Tc2K2Te3Se(100) surface in I-42d, no. 122 by ML-r²SCAN+rVV10 → IP 4.3 eV
C3H7N11O2 in Cc, (11-1) surface by ML-r²SCAN → IP 6.5 eV
Sb12GeO20(110) surface in I-4, no. 82 by ML-r²SCAN → IP 5.7 eV
Sn3Al2Sr3O12(110) surface in Ia-3d, no. 230 by ML-r²SCAN → IP 5.1 eV